Machine-learning estimates, not calculations

estimated hybrid DFT (HSE06) predicts that La incorporated on the Al sublattice adjacent to Sr incorporated on the Al sublattice in α-aluminum oxide (R-3c, No. 167) (remark: shallow levels aren't counted) has a triple donor level (2+/3+) below E<sub>c</sub> of 8.01 eV.

estimated hybrid DFT (HSE06) gives P incorporated on the O sublattice adjacent to interstitial F in rutile (titania) a pairing energy for E<sub>F</sub> = E<sub>v</sub> + E<sub>g</sub>/2 (positive if bound) of 0.91 eV.

estimated hybrid DFT (HSE06) predicts that Mo incorporated on the Sn sublattice adjacent to P incorporated on the O sublattice in rutile stannic oxide (P4<sub>2</sub>/mnm, No. 136) has a pairing energy for neutral defects (positive if bound) of 1.6 eV.

estimated hybrid DFT (HSE06) gives Cr migration by the interstitial mechanism in HfO2 (P21/c) (monoclinic, charge +1) a migration barrier of 2.93 eV.